Machine-learning estimates for known or invented materials (not first-principles results):

| compound | symmetry | method | result |
|---|---|---|---|
| Y3GaO6 | Cmc21 | ML-r2SCAN, quasi-harmonic to first order | direction-averaged linear expansion coefficient αL(300 K) computed with the r2SCAN functional 8.4 ppm/K |
| Gd4Au2O9 | Pbcn | ML-HSE | static k value 14.3 |